Approximate values: calculated results with some random noise added.

Result for diffusion of Ge-site O via Ge vacancies in diamond-cubic germanium (net charge 0) (remark: At the lowest form or the saddle a carrier is only weakly bound, and spreads over much of the supercell), approximate DFT-r2SCAN level, top of the highest hop in which the guest moves: about 1.06 eV.
Checked the approximate DFT-r2SCAN top of the highest hop in which the guest moves for Mg migration by the vacancy mechanism in GaN (P63mc, wurtzite, on Ga's site, paired with a vacancy of Ga, charge -4) (remark: The guest and the vacancy have formal charges of one sign, so they may repel, and be kept together only by the definition) and got 1.38 eV.
For diffusion of Ga-site Ge via Ga vacancies in wurtzite gallium nitride (doubly negative), we find the approximate DFT-r2SCAN top of the highest hop in which the guest moves to be 2.3 eV.
This section concerns diffusion of O-site Cl via O vacancies in rhombohedral lithium tantalate (triply positive) (remark: The guest and the vacancy have formal charges of one sign, so they may repel, and be kept together only by the definition), whose top of the highest hop in which the guest moves in approximate DFT-HSE06 is about 0.48 eV.
Checked the approximate DFT-HSE06 top of the highest hop in which the guest moves for diffusion of Al-site Sn via Al vacancies in wurtzite aluminum nitride (doubly negative) and got about 1.87 eV.
Estimated top of the highest hop in which the guest moves for diffusion of Co-site Cu via Co vacancies in fluorite-type cobalt disilicide (approximate DFT-r2SCAN): 2.07 eV.
Using approximate DFT-r2SCAN, we find that the top of the highest hop in which the guest moves for diffusion of Co-site vanadium via Co vacancies in hcp cobalt is 0.2 eV.
The top of the highest hop in which the guest moves that approximate DFT-r2SCAN assigns to diffusion of Si-site B via Si vacancies in diamond-cubic silicon (singly negative, unpaired electrons: 2) is about 2.1 eV.
For Ti migration by the vacancy mechanism in BeO (P63mc, wurtzite, on Be's site, paired with a vacancy of Be, charge 0), the top of the highest hop in which the guest moves at the approximate DFT-r2SCAN level of theory is about 1.03 eV.
The approximate DFT-r2SCAN functional places the top of the highest hop in which the guest moves for diffusion of O-site C via O vacancies in monoclinic zirconia (net charge 0) at 2.3 eV.
Method: approximate DFT-HSE06; property: top of the highest hop in which the guest moves; structure: diffusion of C-site Bi via C vacancies in diamond-cubic carbon (singly negative) (remark: r2SCAN's barrier changed by -0.99 eV from the smaller supercell to the larger, so it may not be converged in the cell's size); value: 10.7 eV.
At the approximate DFT-r2SCAN level, the top of the highest hop in which the guest moves for diffusion of Cu-site In via Cu vacancies in fcc copper is about 1.13 eV.
Property: top of the highest hop in which the guest moves; system: diffusion of O-site N via O vacancies in monoclinic hafnium oxide (singly negative); approximate DFT-HSE06 value: 3.23 eV.
